YLa5Au3 (space group P-62m) was studied in ML-r²SCAN, where its Fermi-level density of states equals 1.03 per eV per atom.
Within ML-r²SCAN, CaSrInAl (space group Amm2) is found to have a Fermi-level density of states of 0.555 per eV per atom.